Estimated by a model fitted to DFT

[ML-estimated r2SCAN+rVV10] film of Zn (0001) on TaP (103): W_sep = 1.4 J/m^2
[ML-estimated r2SCAN+rVV10] R-3m KHoS2(0001) on Fm-3m K2PtCl6(111): W_sep = 0.4 J/m^2
[ML-estimated r2SCAN+rVV10] film of RbHgF₃ (100) on Ho₂O₂Se (0001): W_sep = 1.3 J/m^2
[ML-estimated r2SCAN+rVV10] Fd-3m LaPt2(100) on P63/mmc AuSn(10-10): W_sep = 2.4 J/m^2
[ML-estimated r2SCAN+rVV10] Fm-3m Pt(111) on Pm-3m PaIr3(100): W_sep = 4.8 J/m^2
[ML-estimated r2SCAN+rVV10] film of CoGe (100) on Cr₂AlC (0001): W_sep = 4.3 J/m^2
[ML-estimated r2SCAN+rVV10] film of Pt₃Ge₂ (001) on ThN (111): W_sep = 3.4 J/m^2
[ML-estimated r2SCAN+rVV10] film of HfTe₂ (0001) on NiAl (110): W_sep = 0.6 J/m^2